# Surrogate-model predictions (not simulated directly)

## barium nickel fluoride (Cmc21)
ML-r2SCAN meta-GGA results
∂E_g/∂p: -10 meV/GPa

## Zn2Mn(VO4)2 (P-1)
ML-r2SCAN+U results
∂E_g/∂p: -62 meV/GPa

## PbLaFeVO6 (Pc)
ML-r2SCAN+U results
∂E_g/∂p: -12 meV/GPa

## RbRaAsS4 (P21/m)
ML-r2SCAN+rVV10 results
∂E_g/∂p: -62 meV/GPa

## nickel diselenite (C2/c)
ML-r2SCAN+U results
∂E_g/∂p: 4 meV/GPa

## Y(NbO3)3 (P4/mmm)
ML-r2SCAN+rVV10 results
∂E_g/∂p: 7 meV/GPa

## Sr3Co2O5Cl2 (Imm2)
ML-r2SCAN+U results
∂E_g/∂p: 1 meV/GPa

## CsTmS2 (R-3m)
ML-r2SCAN+rVV10 results
remark: 4f levels left out
∂E_g/∂p: -43 meV/GPa

## Si6H11NO (C2/c)
ML-r2SCAN+rVV10 results
∂E_g/∂p: -125 meV/GPa

## SnTeO4F2 (P2/c)
ML-r2SCAN meta-GGA results
∂E_g/∂p: 57 meV/GPa

## potassium orthogermanate (P21/c)
ML-r2SCAN meta-GGA results
∂E_g/∂p: 122 meV/GPa

## KCu3O2(AsO4)2 (C2/m)
ML-r2SCAN meta-GGA results
∂E_g/∂p: -14 meV/GPa